Within ML-r2SCAN+D3, amorphous As21Te49Se30 (remark: a learned potential made the glass) is found to have an energy of formation of 0.1 eV atom⁻¹.
S0.47Se0.27Si0.16Sb0.1 glass was studied in ML-r2SCAN+D3 (remark: a learned potential made the glass), where its energy of formation equals -0.3 eV atom⁻¹.
Within ML-DFT-r2SCAN, aluminum silicon yttrium oxynitride glass (Si/(Al+Si+Y) = 0.29, Y/(Al+Si+Y) = 0.15, N/(N+O) = 0.05) (remark: a learned potential made the glass) is found to have an energy of formation of -3.1 eV atom⁻¹.
Y0.59Al0.26Si0.09Ta0.06O1.6 glass was studied in ML-DFT-r2SCAN (remark: a learned potential made the glass), where its energy of formation equals -3.5 eV atom⁻¹.
amorphous Si50Ta21Y16Al13 oxide was studied in ML-DFT-r2SCAN (remark: a learned potential made the glass), where its energy of formation equals -3.1 eV atom⁻¹.
amorphous Ti54Si33Mg13 oxide was studied in ML-DFT-r2SCAN (remark: a learned potential made the glass), where its energy of formation equals -2.9 eV atom⁻¹.
Within ML-r2SCAN+D3, Sn0.44Ga0.34Se0.22 glass (remark: a learned potential made the glass) is found to have an energy of formation of -0.2 eV atom⁻¹.
Within ML-r2SCAN+D3, Te0.5As0.2Sb0.14Se0.09Ge0.07 glass (remark: a learned potential made the glass) is found to have an energy of formation of 0.0 eV atom⁻¹.